# Machine-learning estimates for possibly hypothetical materials (not first-principles results)

- cubic FeNi3(111)/rhombohedral Bi2Te2Se(0001) interface: ML-r²SCAN+rVV10 with HSE06 band edges (remark: this method failed a lab check) electron barrier -0.81 eV
- amorphous Be0.9Si0.1O1.1 on a Si substrate: ML-r²SCAN with hybrid band edges (remark: a learned potential made the glass; this method failed a lab check) electron barrier 2.66 eV
- Ni4Pd2Te4Y5 in P-4m2: ML-r²SCAN+rVV10 estimated band gap 0.00 eV
- MgMnY2 in P4/mmm: ML-r²SCAN plasma frequency 3.20 eV